Within ML-HSE06, ordered Ba0.5Sr0.5IrN (P-4m2) is found to have an estimated band gap of 0.0 eV.
BaCrF6 (P-1) was studied in ML-HSE06, where its estimated band gap equals 3.0 eV.
Ho6PbS4 (Cmcm) was studied in ML-HSE06 (remark: 4f levels left out), where its estimated band gap equals 0.0 eV.
Within ML-HSE06, Ac2CdB10O19 (C2) is found to have an estimated band gap of 6.5 eV.